# Surrogate-model predictions for materials that may not exist

| formula | functional | remark | ε(0) |
|---|---|---|---|
| 36.2Ta2O5-39.1ZrO2-8.7Al2O3-15.9SiO2 glass (mol%) | ML-r2SCAN | a learned potential made the glass | 15.7 |